Crystal & Theory & Remark & Electron barrier [eV] \\
\hline
Rh$_2$Sn/diamond(111) interface & ML-r2SCAN with HSE06 band edges & this method failed a lab check & 4.20 \\
ScIr$_2$/ZnSe(110) interface & ML-r2SCAN with HSE06 band edges & this method failed a lab check & 0.59 \\
La2Ni3 on InGaP2(110) & ML-r2SCAN with HSE06 band edges & this method failed a lab check & 0.76 \\
CoSi on SiGe(110) & ML-r2SCAN with HSE06 band edges & this method failed a lab check & 0.72 \\
WIr/ZnSe(110) interface & ML-r2SCAN with HSE06 band edges & this method failed a lab check & 0.81 \\
ZrAg/AlP(001) interface & ML-r2SCAN with HSE06 band edges & this method failed a lab check & 0.42 \\
Nb$_3$Pt/Ge(001) interface & ML-r2SCAN with HSE06 band edges & this method failed a lab check & 0.51 \\
PdCu$_3$/InAs(110) interface & ML-r2SCAN with HSE06 band edges & this method failed a lab check & -0.38 \\
AuIn$_2$/Si(111) interface, with B segregation & ML-r2SCAN with HSE06 band edges & this method failed a lab check & 0.84 \\
TaPt2 on GaN(0001) & ML-r2SCAN with HSE06 band edges & this method failed a lab check & 0.75 \\
Y5Si3 on diamond(111) & ML-r2SCAN with HSE06 band edges & this method failed a lab check & 4.03 \\
TiTe/Ge(110) interface & ML-r2SCAN with HSE06 band edges & this method failed a lab check & 0.54 \\
Sc$_5$Sn$_3$/3C-SiC(001) interface & ML-r2SCAN with HSE06 band edges & this method failed a lab check & 0.28 \\
CuAl on AlN(0001) & ML-r2SCAN with HSE06 band edges & this method failed a lab check & 2.45 \\
Ta$_2$B/AlGaN$_2$(10$\bar{1}$0) interface & ML-r2SCAN with HSE06 band edges & this method failed a lab check & 1.49 \\
Y$_2$C/Ga$_2$AsSb(001) interface & ML-r2SCAN with HSE06 band edges & this method failed a lab check & -0.21 \\
Rh$_2$P/β-Ga$_2$O$_3$(100) interface & ML-r2SCAN with HSE06 band edges & this method failed a lab check & 0.84 \\
Sc$_3$Si$_5$/CdSe(10$\bar{1}$0) interface & ML-r2SCAN with HSE06 band edges & this method failed a lab check & -0.31 \\
ZrGa/O-terminated diamond(111) interface & ML-r2SCAN with HSE06 band edges & this method failed a lab check & 3.81 \\
Nb3Rh on Ge(001) & ML-r2SCAN with HSE06 band edges & this method failed a lab check & 0.52 \\
TiCr2 on InAlAs2(110) & ML-r2SCAN with HSE06 band edges & this method failed a lab check & 0.41 \\
PdSn$_3$/ZnO(000$\bar{1}$) interface & ML-r2SCAN with HSE06 band edges & this method failed a lab check & 0.27 \\
MgY on c-BN(001) & ML-r2SCAN with HSE06 band edges & this method failed a lab check & 3.32 \\
WIr on Si(001), with segregated Pt & ML-r2SCAN with HSE06 band edges & this method failed a lab check & 0.72 \\